Estimated by a model fitted to DFT

## Pnma LaLuO3(100) with a F-43m BeTe(110) overlayer
ML-estimated r2SCAN+rVV10 results
work of separation: 1.79 J/m²

## P-6m2 WC(10-10) with a Pm-3m ScPd3(111) overlayer
ML-estimated r2SCAN+rVV10 results
work of separation: 3.71 J/m²

## Cmcm ZrGe2(010) with an I4_1/amd YSi2(103) overlayer
ML-estimated r2SCAN+rVV10 results
work of separation: 2.44 J/m²

## Pm-3m SrTiO3(100) with a R-3m La2GeI2(0001) overlayer
ML-estimated r2SCAN+rVV10 results
work of separation: 0.36 J/m²

## I4/mmm TaNi2(112) with a Pa-3 PdSb2(100) overlayer
ML-estimated r2SCAN+rVV10 results
work of separation: 3.32 J/m²

## Im-3m W(100) with an I4/mcm Ni2B(211) overlayer
ML-estimated r2SCAN+rVV10 results
work of separation: 5.69 J/m²

## Fm-3m LiF(100) with a Pa-3 MgSe2(100) overlayer
ML-estimated r2SCAN+rVV10 results
work of separation: 0.26 J/m²

## P3121 Te(10-10) on R-3m B6P(10-11)
ML-estimated r2SCAN+rVV10 results
work of separation: 1.57 J/m²

## La(001) deposited on Ni2Si(101) (Co2Si structure)
ML-estimated r2SCAN+rVV10 results
remark: this method has passed no lab check, and failed one on pairs that react
work of separation: 3.18 J/m²

## P-3m1 TiTe2(0001) with a P6/mmm YCo5(0001) overlayer
ML-estimated r2SCAN+rVV10 results
work of separation: 1.7 J/m²

## Pm-3m KMgH3(110) with a Pbam Bi2Al4O9(010) overlayer
ML-estimated r2SCAN+rVV10 results
work of separation: 0.58 J/m²

## P-4m2 InGaAs2(001) [zincblende (100)] on F-43m AlAs(100)
ML-estimated r2SCAN+rVV10 results
work of separation: 1.74 J/m²